Formula & Symmetry & Functional & Predicted band-gap energy [eV] \\
\hline
Cs$_{5}$H$_{3}$I$_{2}$ & C2/m & ML-r2SCAN+rVV10 & 3.17 \\
Ba$_{3}$GeTeSe$_{4}$ & I4/mcm & ML-r2SCAN & 1.48 \\
ZrCoGa & P6$_{3}$mc & ML-MS2 & 0.00 \\
monoclinic UBr₂Cl₂ & C2/m & ML-r2SCAN+rVV10 & 0.87 \\